Estimated by a model fitted to DFT

corundum (alumina), complex of a Mo-on-Al substitution and an Y-on-Al substitution by ML-HSE => binding energy (positive if they attract) (Mo_Al(+2) + Y_Al(0) → Mo_Al–Y_Al(+2)) 0.18 eV
alpha-quartz silica in P3221, #154, complex of a Li-on-Si substitution and a S-on-O substitution by ML-predicted HSE => binding energy (positive if they attract) (Li_Si(+1) + S_O(+1) → Li_Si–S_O(+2)) 7.17 eV
diamond-cubic germanium, complex of interstitial C and interstitial Li by surrogate HSE => binding energy (positive if they attract) (C_i(-1) + Li_i(+1) → C_i–Li_i(0)) 0.94 eV
ordered Hf0.5Zr0.5O2 in Pc, #7, complex of an As-on-O substitution and a C-on-Hf substitution, ordered alloy by estimated HSE => binding energy (positive if they attract) (As_O(-1) + C_Hf(0) → As_O–C_Hf(-1)) 2.36 eV
wurtzite zinc oxide, complex of an Ag-on-Zn substitution and a Ti-on-Zn substitution by ML-predicted HSE => binding energy (positive if they attract) (Fermi level at mid-gap) 1.11 eV
m-hafnium oxide, complex of a Ca-on-Hf substitution and a Si-on-O substitution by ML-predicted HSE => binding energy (positive if they attract) (Ca_Hf(-2) + Si_O(-1) → Ca_Hf–Si_O(-3)) -0.14 eV
monoclinic ZrO2 in P21/c, Ag on Zr's site next to Ge on Zr's site by estimated HSE => binding energy (positive if they attract) (Fermi level at the conduction band's bottom) -0.62 eV
3C-silicon carbide in F-43m, #216, complex of a Ga-on-C substitution and a Ge-on-C substitution by ML-estimated HSE => binding energy (positive if they attract) (between neutral defects) 0.12 eV
tetragonal strontium titanate in I4/mcm, #140, complex of a Ba-on-Sr substitution and a Zn-on-Sr substitution by ML-estimated HSE => binding energy (positive if they attract) (between neutral defects) -0.02 eV
h-BN in P63/mmc, Cu on B's site next to interstitial Mn by ML-predicted HSE => binding energy (positive if they attract) (Cu_B(-2) + Mn_i(+1) → Cu_B–Mn_i(-1)) 3.63 eV
diamond cubic silicon, complex of Ag at a substitutional site and C at a substitutional site by ML-estimated HSE => binding energy (positive if they attract) (Ag_Si(+1) + C_Si(0) → Ag_Si–C_Si(+1)) 0.72 eV
2H-aluminum nitride, complex of a Ba-on-Al substitution and a S-on-N substitution by ML-predicted HSE => binding energy (positive if they attract) (Ba_Al(-1) + S_N(0) → Ba_Al–S_N(-1)) 0.43 eV